Rough figures, taken from calculations and perturbed at random.

For reference, the approximate r2SCAN with HSE06 band edges electron barrier for TiCr2 on AlGaN2(0001) (remark: this method failed its lab check) is about 1.03 eV.
The electron barrier obtained with approximate r2SCAN+rVV10 with HSE06 band edges for Pmmn Ag3Sn(100) on F-43m SiC(111)B (remark: this method failed a lab check: a barrier's change between two metals on one substrate) is about 0.1 eV.
The table lists the approximate r2SCAN+rVV10 with HSE06 band edges electron barrier for Nb5Te4 (110) [I4/m]/GeSe (100) [Pnma] (remark: this method failed a lab check: a barrier's change between two metals on one substrate) as 0.2 eV.
Checked the approximate r2SCAN with hybrid band edges electron barrier for the interface between a-Be0.6Zr0.4O1.4 and InP (remark: a learned potential made the glass; this method failed its lab check) and got 2.61 eV.
Result for Er3Si5 on InAlAs2 (110) (remark: this method failed a lab check: a barrier's change between two contacts on one III–V crystal; this method failed a lab check: a barrier's change between two nitrides or other such compounds on Si or Ge; 4f levels left out), approximate r2SCAN with HSE06 band edges level, electron barrier: about 0.6 eV.
If approximate r2SCAN+rVV10 with HSE06 band edges is used for orthorhombic perovskite-structured YAlO3 (001) covered by RuAl (110), the resulting electron barrier is 4.0 eV.
The approximate r2SCAN+rVV10 with HSE06 band edges result for the electron barrier of SnSe2 monolayer on a Nb2CS2 electrode (remark: this method failed a lab check: a barrier's change between two contacts, against spectra) is about 0.87 eV.
If approximate r2SCAN with HSE06 band edges is used for ZrPt3 on ZnS(001) (remark: this method failed its lab check), the resulting electron barrier is about 1.23 eV.
The approximate r2SCAN with HSE06 band edges prediction for the electron barrier of Mo2S3 on Si (110) (remark: this method failed its lab check) is about 0.20 eV.
Estimated electron barrier for Pd3Pb on Si (100) (remark: this method failed its lab check) (approximate r2SCAN with HSE06 band edges): about 0.5 eV.
The value we adopt for the approximate r2SCAN with HSE06 band edges electron barrier of VSi2 on Si (111), with P segregated at the interface (remark: this method failed its lab check) is about 0.1 eV.
When the interface between a-Ge0.7Hf0.3O2 and MoTe2 monolayer (remark: a learned potential made the glass; this method failed its lab check) is treated with approximate r2SCAN with hybrid band edges, the electron barrier is 0.0 eV.
With approximate r2SCAN+rVV10 with HSE06 band edges, the electron barrier for ThTe (110) [Pm-3m]/Na2O (110) [Fm-3m] (remark: this method failed a lab check: a barrier's change between two metals on one substrate) is -0.4 eV.
Estimated electron barrier for NiAs on AlP (001) (remark: this method failed a lab check: a barrier's change between two contacts on one III–V crystal; this method failed a lab check: a barrier's change between two nitrides or other such compounds on Si or Ge) (approximate r2SCAN with HSE06 band edges): 0.87 eV.
For Nb4AlC3 (0001) [P6_3/mmc]/RbDyO2 (0001) [R-3m] (remark: this method failed a lab check: a barrier's change between two metals on one substrate; 4f levels left out), the electron barrier at the approximate r2SCAN+rVV10 with HSE06 band edges level of theory is 4.24 eV.
